# Surrogate-model predictions for real and hypothetical materials (not first-principles results)

With ML-r2SCAN+rVV10, we obtain for Pt3Sn(111) on Sr-ended SrZrO3(010) (orthorhombic perovskite structure) a vertical distance across the interface of 2.54 Å.

Calculations on the interface between Pb(111) and SrHfO$_3$(001) (orthorhombic perovskite type) with ML-r2SCAN+rVV10 yield a vertical distance across the interface of 2.48 Å.

Calculations on the interface between Ru(0001) and Ta$_2$O$_5$(111) (B-type pentoxide type) with ML-r2SCAN+rVV10 yield a vertical distance across the interface of 1.81 Å.

Calculations on the interface between Fe(110) and Ta$_2$O$_5$(100) (B-type pentoxide type) with ML-r2SCAN+rVV10 yield a vertical distance across the interface of 1.63 Å.

With ML-r2SCAN+rVV10, we obtain for the interface between AgMg(110) and AlF$_3$(01$\bar{1}$2) (rhombohedral trifluoride type) a vertical distance across the interface of 1.66 Å.

Calculations on Sb(0001) on Ti-ended Ti5Si3(10−11) (Mn5Si3 structure) with ML-r2SCAN+rVV10 yield a vertical distance across the interface of 1.57 Å.

With ML-r2SCAN+rVV10, we obtain for Zn(0001) on Sr-ended SrVO3(001) (cubic perovskite structure) a vertical distance across the interface of 2.89 Å.

Calculations on the interface between Sn(100) and Sb$_2$O$_3$(100) (valentinite type) with ML-r2SCAN+rVV10 yield a vertical distance across the interface of 3.10 Å.